Machine-learning estimates, not calculations

Sr2PdO3(001)/CaCN2(01-12) interface by estimated r²SCAN+rVV10 → work of separation W_sep 0.8 J/m2
Nb3S4(10-10)/Ar(111) interface by estimated r²SCAN+rVV10 (remark: this method failed a lab check: work of separation) → work of separation W_sep 0.2 J/m2
P-3m1 Ta2C(10-10) on R-3m RbHoS2(10-11) by estimated r²SCAN+rVV10 (remark: this method failed a lab check: work of separation) → work of separation W_sep 1.9 J/m2
In(101) on a CaMoO4(001) (scheelite type) substrate by estimated r²SCAN+rVV10 (remark: this method failed a lab check: a work of adhesion's change between two substrates) → work of separation W_sep 0.4 J/m2
Cs2GeF6(110)/HfPdSn(110) interface by estimated r²SCAN+rVV10 → work of separation W_sep 0.8 J/m2
CaAg(010)/CaAgP(10-10) interface by estimated r²SCAN+rVV10 (remark: this method failed a lab check: work of separation) → work of separation W_sep 1.7 J/m2
Hf(10-11)/SrNbO3(010) interface by estimated r²SCAN+rVV10 → work of separation W_sep 3 J/m2
Cmcm TaB(010) on Pm-3m MgAu(111) by estimated r²SCAN+rVV10 → work of separation W_sep 3.3 J/m2
GaSe(0001) (P6_3/mmc)/Ge4As2Te7(0001) interface by estimated r²SCAN+rVV10 → work of separation W_sep 0.2 J/m2
CoSn(10-10)/Na(111) interface by estimated r²SCAN+rVV10 → work of separation W_sep 1.3 J/m2
SiC(100) (F-43m)/GaS(0001) interface by estimated r²SCAN+rVV10 → work of separation W_sep 1 J/m2
Sr2Ru3O10(100)/SrBi2Ta2O9(110) interface by estimated r²SCAN+rVV10 (remark: this method failed a lab check: work of separation) → work of separation W_sep 1.3 J/m2
NbIr3(111)/ThIr5(0001) interface by estimated r²SCAN+rVV10 → work of separation W_sep 5.8 J/m2
P6/mmm MgB2(10-10) on P212121 Ag2SiO3(001) by estimated r²SCAN+rVV10 (remark: this method failed a lab check: work of separation) → work of separation W_sep 2.6 J/m2
CaNb2O6(100)/RbDyO2(0001) interface by estimated r²SCAN+rVV10 → work of separation W_sep 1.1 J/m2
Nb(111)/RbTbSe2(10-11) interface by estimated r²SCAN+rVV10 (remark: this method failed a lab check: work of separation) → work of separation W_sep 1.3 J/m2